Surrogate-model predictions

hexagonal MoP(101̄0)/tetragonal FePd(101) by ML-predicted r2SCAN+rVV10 → work of separation W_sep 3.34 J/m²
trigonal NiTe₂(0001)/triclinic Bi₄O₇(010) by ML-predicted r2SCAN+rVV10 (remark: this method failed a lab check: work of separation) → work of separation W_sep 0.28 J/m²
P-6m2 WN(10-12) on Pm-3m HfIr3(111) by ML-predicted r2SCAN+rVV10 → work of separation W_sep 5.65 J/m²
MgCu2-type HfMo₂(100)/α-Ga(001) by ML-predicted r2SCAN+rVV10 → work of separation W_sep 4.02 J/m²
R-3 MgPSe3(0001) on Cmcm BaPdS2(110) by ML-predicted r2SCAN+rVV10 → work of separation W_sep 0.34 J/m²
cubic PrB₆(111)/antifluorite Na₂O(111) by ML-predicted r2SCAN+rVV10 (remark: this method failed a lab check: work of separation) → work of separation W_sep 0.69 J/m²
CuAu-I-type MnPt(001)/sulvanite-type Cu₃VSe₄(100) by ML-predicted r2SCAN+rVV10 (remark: this method failed a lab check: work of separation) → work of separation W_sep 1.83 J/m²
hexagonal Ru₇B₃(101̄0)/rhombohedral KLaO₂(0001) by ML-predicted r2SCAN+rVV10 (remark: this method failed a lab check: work of separation) → work of separation W_sep 0.68 J/m²
Pnnm Zr2Se(010) on R-3m RbSmS2(0001) by ML-predicted r2SCAN+rVV10 (remark: this method failed a lab check: work of separation) → work of separation W_sep 0.3 J/m²
hexagonal Ru(0001)/rhombohedral RbLuO₂(0001) by ML-predicted r2SCAN+rVV10 (remark: this method failed a lab check: work of separation) → work of separation W_sep 0.54 J/m²
full-Heusler Co₂MnSn(100)/hexagonal Zr₅Si₃(101̄0) by ML-predicted r2SCAN+rVV10 → work of separation W_sep 4.43 J/m²
tetragonal NbPd₃(001)/orthorhombic PtF₄(010) by ML-predicted r2SCAN+rVV10 (remark: this method failed a lab check: work of separation) → work of separation W_sep 4.27 J/m²
orthorhombic YSi(111)/trigonal Co₂AlSi₂(0001) by ML-predicted r2SCAN+rVV10 → work of separation W_sep 2.56 J/m²
cubic ZrC(100)/body-centered cubic W(100) by ML-predicted r2SCAN+rVV10 → work of separation W_sep 3.62 J/m²
cubic Nb₃Pt(110)/monoclinic Cu₆Sn₅(100) by ML-predicted r2SCAN+rVV10 → work of separation W_sep 3.53 J/m²
hexagonal Cd(0001)/hexagonal Ti₂GaC(0001) by ML-predicted r2SCAN+rVV10 → work of separation W_sep 3.27 J/m²
P63/mmc Os(10-10) on Fm-3m BaO(100) by ML-predicted r2SCAN+rVV10 (remark: this method failed a lab check: work of separation) → work of separation W_sep 1.37 J/m²
monoclinic Ta₆S(101̄)/t-HfO₂(100) by ML-predicted r2SCAN+rVV10 (remark: this method failed a lab check: work of separation) → work of separation W_sep 1.95 J/m²
Cmc21 WP2(111) on 6H SiC(10-10) by ML-predicted r2SCAN+rVV10 (remark: this method failed a lab check: work of separation) → work of separation W_sep 2.72 J/m²
TiAl(101) bonded to MoN(101̄0) (δ-MoN type) by ML-predicted r2SCAN+rVV10 (remark: this method has passed no lab check, and failed one on pairs that react) → work of separation W_sep 3.42 J/m²
cubic GaN(100)/tetragonal LaOCl(001) by ML-predicted r2SCAN+rVV10 → work of separation W_sep 0.28 J/m²
fluorite-type PtIn₂(111)/face-centered cubic Au(100) by ML-predicted r2SCAN+rVV10 → work of separation W_sep 2.01 J/m²
half-Heusler LiAlSi(110)/tetragonal LaCuOSe(100) by ML-predicted r2SCAN+rVV10 → work of separation W_sep 1.13 J/m²
pyrochlore Bi₂Ir₂O₇(100)/tetragonal Pd₄S(001) by ML-predicted r2SCAN+rVV10 → work of separation W_sep 2.18 J/m²